formula, space group, method, result
VCoPt3, Cmmm, ML-r2SCAN meta-GGA, T_vis of a 10 nm film 10.6 %
MnCoAs2, Pmc21, ML-r2SCAN meta-GGA, volume magnetization μ0M 0.311 T
La₂YAl, "C2/m, monoclinic", ML-r2SCAN meta-GGA, absorptive part of the interband relative permittivity at 1.25 eV 37.4
RhIr₂Al₄, "R3̄m, rhombohedral", ML-r2SCAN meta-GGA, 550 nm reflectance 53.9 %